Machine-learning estimates, not calculations

rutile germania, H–Ba defect pair (H(i)–Ba(Ge)); ML-estimated HSE; pairing energy ((Ba(Ge)–H(i))[−] from Ba(Ge)[2−] + H(i)[+], positive if bound): 1.4 eV
zircon-type hafnium orthosilicate, Ti–S defect pair (Ti(Si)–S(O)); surrogate HSE; pairing energy (neutral defects, positive if bound): 0.32 eV